Estimates for ideal, clean interfaces

ML-estimated r²SCAN+rVV10 predicts that Fm-3m Co2FeSi(111) on I4/mmm VNi3(001) has a work of separation per unit area of 5.05 J/m².
ML-estimated r²SCAN+rVV10 gives a F4̄3m BAs(110)/R3̄c LaAlO₃(101̄4) stack a work of separation per unit area of 1.27 J/m².
ML-estimated r²SCAN+rVV10 predicts that a Pm3̄m SrHg(100)/R3̄m YOF(0001) stack (remark: this method failed a lab check: work of separation) has a work of separation per unit area of 0.62 J/m².
ML-estimated r²SCAN+rVV10 predicts that an Al₃Sc(111)/lithium niobate-type LiTaO₃(101̄0) stack (remark: this method failed a lab check: a work of adhesion's change between two substrates) has an interface separation energy of 1.28 J/m².
ML-estimated r²SCAN+rVV10 predicts that C2/m Ta2Te3(20-1) on P-3m1 Zr5Te6(11-20) has a work of separation per unit area of 0.62 J/m².
ML-estimated r²SCAN+rVV10 predicts that a Fd3̄m LaPt₂(111)/Pm3̄n V₃Ge(100) stack has a work of separation per unit area of 3.37 J/m².
ML-estimated r²SCAN+rVV10 predicts that a Fd3̄m Ge(100)/P4₂/ncm AuBr(001) stack has a work of separation per unit area of 0.32 J/m².
ML-estimated r²SCAN+rVV10 predicts that a Fm3̄m TiC(100)/Fm3̄m K₂S(111) stack (remark: this method failed a lab check: work of separation) has a work of separation per unit area of 0.31 J/m².
ML-estimated r²SCAN+rVV10 gives a Fm3̄m Al(110)/I4/mmm Y₂BiO₂(001) stack a work of separation per unit area of 2.02 J/m².
ML-estimated r²SCAN+rVV10 predicts that a CoAl(110)/rutile-type MgF₂(101) stack (remark: this method failed a lab check: a work of adhesion's change between two substrates) has an interface separation energy of 0.6 J/m².
ML-estimated r²SCAN+rVV10 predicts that a Pm3̄m HfIr₃(100)/Fm3̄m Ni(111) stack has a work of separation per unit area of 5.07 J/m².
ML-estimated r²SCAN+rVV10 predicts that a Pnma Cr₃C(010)/R3̄c Ni₃C(011̄2) stack has a work of separation per unit area of 6.44 J/m².